Properties predicted by machine learning (not calculations)

Na solute in Pd at 500 K / ML-DFT-r2SCAN / free energy of solute segregation to grain boundaries -0.26 eV
Pd solute in hcp Co at 700 K / ML-DFT-r2SCAN / free energy of solute segregation to grain boundaries -0.26 eV